Rough figures, taken from calculations and perturbed at random

We ran approximate HSE06 on In on Sn's site next to In on Sn's site in α-SnO (P4/nmm) and found that its charge-neutral pair binding energy is 0.59 eV.
When the As_Ge-S_Ge pair in germanium is calculated with approximate HSE06, the binding energy (Fermi level at mid-gap) is 1.09 eV.
When a nearest-neighbor pair of a H atom at an interstitial site and a La_Hf substitution in Hf0.5Zr0.5O2 in hafnia's polar orthorhombic form, with Hf and Zr in alternate (001) planes is calculated with approximate HSE06, the binding energy of the neutral pair is 4.78 eV.
We ran approximate HSE06 on the nearest-neighbour configuration of Zr at a site normally held by La and Hf substituting for La in hexagonal La2O3 and found that its pair binding energy for a Fermi level at the host's own trapped hole's level is 0.15 eV.
When S on As's site next to Te on As's site in zinc-blende GaAs is calculated with approximate HSE06, the binding energy (Fermi level at mid-gap) is -0.51 eV.
We ran approximate HSE06 on a complex of substitutional Nb on the Mo site and a single N atom replacing S at nearest-neighbour separation in molybdenite (MoS2) (P63/mmc) and found that its E_B (neutral) is 0.95 eV.
We ran approximate HSE06 on the N_O-N_O pair in quartz-type GeO2 and found that its binding energy (positive if they attract) (N_O(0) + N_O(0) → N_O–N_O(0)) is 1.03 eV.
When a single C atom replacing N and Mg substituting for Si on neighbouring sites in β-Si3N4 is calculated with approximate HSE06 (remark: C_N–Mg_Si can rearrange into a lower defect), the energy gain upon C_N(0) + Mg_Si(-2) → C_N–Mg_Si(-2) is -1.03 eV.